Estimates for ideal, clean interfaces

a ScPt₃(110)/Pt(111) stack was studied in surrogate r2SCAN+rVV10, where its ideal work of separation equals 3.93 J/m².

Within surrogate r2SCAN+rVV10, a Nb₃B₄(001)/Ta(110) stack is found to have an ideal work of separation of 4.52 J/m².

an ErMg(110)/Pd₃Sn(100) stack was studied in surrogate r2SCAN+rVV10, where its ideal work of separation equals 3.94 J/m².

Within surrogate r2SCAN+rVV10, an Au(100)/Ru₇B₃(101̄0) stack is found to have an ideal work of separation of 3.08 J/m².

Within surrogate r2SCAN+rVV10, an Y₂C(0001)/Mo₂C(010) stack is found to have an ideal work of separation of 3.14 J/m².

Li(110) in contact with rock salt-type HfN(110) was studied in surrogate r2SCAN+rVV10 (remark: this method has passed no lab check, and failed one on pairs that react), where its ideal work of separation equals 2.42 J/m².

Within surrogate r2SCAN+rVV10, a HfN(100)/RbBr(100) stack (remark: this method failed a lab check: work of separation) is found to have an ideal work of separation of 0.4 J/m².

a Ni₂Si(100)/ZrNi₃(101̄1) stack was studied in surrogate r2SCAN+rVV10, where its ideal work of separation equals 4.45 J/m².

Within surrogate r2SCAN+rVV10, a KBr(100)/Ca₃AsN(100) stack is found to have an ideal work of separation of 0.34 J/m².

a W₂C(010)/TmMg(110) stack was studied in surrogate r2SCAN+rVV10, where its ideal work of separation equals 3.92 J/m².

a Bi₃Se₄(0001)/Bi₂Ir₂O₇(111) stack was studied in surrogate r2SCAN+rVV10, where its ideal work of separation equals 0.96 J/m².

Within surrogate r2SCAN+rVV10, Cmcm ScSi(010) on Pm-3m TiIr3(110) is found to have an ideal work of separation of 5.27 J/m².